These calculated values have been blurred a little, so none is exact

According to approximate hybrid DFT (HSE06), Ta on Hf's site next to a vacancy of Hf in HfZrO4 (Pc) (an ordered alloy) (remark: the host may rearrange around Ta_Hf–v_Hf(0); the host may rearrange around v_Hf(-1); v_Hf can rearrange into a lower defect) has a binding energy of the complex (Ta_Hf^{+1} + Va_Hf^{-1} -> (Ta_Hf-Va_Hf)^{0}, positive means attraction) of 0.72 eV.
At the approximate hybrid DFT (HSE06) level, the magnesium-gallium pair (Mg_Ga–Ga_i) in GaN (remark: Mg_Ga–Ga_i(+2) has rearranged away from the named sites) shows a binding energy of the complex (neutral defects, positive means attraction) of 4.31 eV.